At the ML-r²SCAN+U+rVV10 level, monoclinic C4H12FeO9 (Cc, #9) shows a second-order elastic constant C12 of 23 GPa.

At the ML-r²SCAN with spin–orbit coupling level, rhombohedral Sr3Nb4O12F2 (R-3m, #166) shows a conduction-band spin splitting Δc of 0.0 meV.